# Estimates from a network trained on simulations for real and hypothetical materials

Crystal	Space group	Case	Functional	Remark	Result
Cu2 Ru1 Sc4 Zn1	R-3m	(11-20) face	ML-r2SCAN meta-GGA	-	specific surface energy 1.48 J/m2
Ba1 O3 Ta1	Pnma	(100) face	ML-r2SCAN meta-GGA	-	work function Φ 2.63 eV
La3 N1 Se3	Pnma	-	ML-r2SCAN meta-GGA	without LO-TO splitting	maximum zone-center phonon frequency (no LO-TO splitting) 484 cm⁻¹
C2 Ga6 Nb3 Ta3 W4	C2/m	-	ML-r2SCAN+rVV10	-	G-modulus 120 GPa
Al3 Mn1	Pm-3m	-	ML-DFT (PBEsol)	-	bulk resistivity at room temperature 17.4 μΩ·cm
YS contact on Ga2AsSb(001)	-	-	ML-r2SCAN meta-GGA	-	areal energy density of the interface 0.17 J/m2
amorphous Sb34Te59Se7	-	-	ML-r2SCAN+rVV10	a learned potential made the glass	density ρ 5.82 g/cm3
a-HfSiO4 with a Rh3Mg overlayer	-	-	ML-r2SCAN meta-GGA	a learned potential made the glass; this method failed a lab check	eWF 4.21 eV
Cl5 H2 Tl1	P21/m	-	ML-HSE06+D3	-	estimated energy band gap 2.90 eV
film of Pt3Sn(111) on Sr-terminated SrHfO3(101)	-	-	ML-r2SCAN+rVV10	this method failed a lab check	work of separation (WoS) 1.21 J/m2
B4 Ce1 Ni1	I4/mmm	-	ML-r2SCAN meta-GGA	-	G-modulus 155 GPa
C1 N1 Si1 Tb1	Pmn21	-	ML-r2SCAN meta-GGA	-	average electron effective mass 0.70 m0
rhombohedral WS2(0001) with an orthorhombic Co2Si(001) overlayer	-	-	ML-r2SCAN+rVV10	this method failed a lab check	work of interfacial separation 0.87 J/m2
Br1 Cl7 Zr3	P3m1	-	ML-HSE06 hybrid DFT	-	estimated energy band gap 1.52 eV
Hf3 N5 Sc2 Ti5	Pmmn	-	ML-r2SCAN meta-GGA	-	bulk resistivity at room temperature 45.0 μΩ·cm
tetragonal TiAlN2(001) [rock salt (100)] with a trigonal BaSb2O6(11-20) overlayer	-	-	ML-r2SCAN+rVV10	this method failed a lab check	work of interfacial separation 3.20 J/m2
amorphous SiO2/HfO2 with an oxide layer of 75% Tb and 25% Mg	-	-	ML-r2SCAN meta-GGA	a learned potential made the glass; this method failed a lab check; the HfO2 is largely crystalline	shift in threshold voltage -0.408 V
Bi2 Ca1 Cs2 Mg1	P-4m2	bismuth monovacancy	ML-r2SCAN+rVV10 with HSE06 band edges	further charges may be stable	(0/+) level relative to the valence band maximum 1.14 eV
B6 Fe3 Ge1 Ti6 Y3	P4/mbm	-	ML-DFT (PBEsol)	-	B_0 149 GPa
BL Sr2CuO2Br2	-	-	ML-r2SCAN+rVV10	this method failed a lab check	interlayer separation energy 0.297 J/m2
MoSSe monolayer (S side down) contacted by Ti(10-11)	-	-	ML-r2SCAN+rVV10 with HSE06 band edges	this method failed a lab check	n-type SBH 0.98 eV
Sr2TaO3N	Cmcm	-	ML-r2SCAN meta-GGA	-	hole effective mass 0.47 m0
Ge6BiP9	Pmm2	-	ML-r2SCAN+rVV10, quasi-harmonic to first order	-	α_V/3 at 300 K (r2SCAN) 7.2 ppm/°C
a-SnO2–In2O3–GeO2 (52.8 mol% SnO2, 22.7 mol% In2O3, 24.5 mol% GeO2)	-	-	ML-r2SCAN+rVV10	a learned potential made the glass	density ρ 6.30 g/cm3
a-Si0.87Zr0.13O0.35N1.1	-	-	ML-r2SCAN+rVV10	a learned potential made the glass	Young's modulus (Y) 197 GPa
O7 P2 Rb2 Sr1	C2/c	-	ML-HSE06 hybrid DFT	-	estimated energy band gap 6.65 eV
a-Al0.46B0.27Mg0.14Si0.13O0.27N0.82	-	-	ML-r2SCAN with HSE06's shift	a learned potential made the glass; this method failed a lab check	estimated optical band gap E_g from the Tauc plot 4.37 eV
Au2 Ga3 Mg3	Cmcm	-	ML-r2SCAN meta-GGA	-	enthalpy of formation -0.35 eV atom⁻¹
Mg1 Sb4 Ta1 Zr2	P2/m	-	ML-r2SCAN meta-GGA	-	enthalpy of formation -0.49 eV atom⁻¹
a-Al2O3 with a crystalline NbTiN2 overlayer, with 4.5 O/nm² at the interface	-	-	ML-r2SCAN meta-GGA	a learned potential made the glass; this method failed a lab check	eWF 5.30 eV
V3Ir contact on CdS(000-1)	-	-	ML-r2SCAN meta-GGA	-	areal energy density of the interface 0.81 J/m2
a-MgO–SiO2 (56 mol% MgO, 44 mol% SiO2)	-	-	ML-r2SCAN meta-GGA	a learned potential made the glass	estimated E_g including tail states 4.21 eV